Properties predicted by machine learning for known or invented materials (not calculations).

Ga3Ni6Pt14Rh3Sc18 (Pm, no. 6) was studied in ML-DFT (r2SCAN), where its intraband plasma frequency equals 2.89 eV.

amorphous 64.9SiO2-27Al2O3-8.1Y2O3 (mol%) was studied in an ML model of a learned potential, where its mass density equals 2.80 g/cm^3.

Within ML-r2SCAN+rVV10, the Au(111)–single-layer MoTe2 interface is found to have an unrelaxed interfacial cleavage energy of 0.77 J/m².

Within ML-DFT (r2SCAN), the (31-2) surface of GeIn4NiY12 (Cm, no. 8) is found to have an E_vac − EF of 3.41 eV.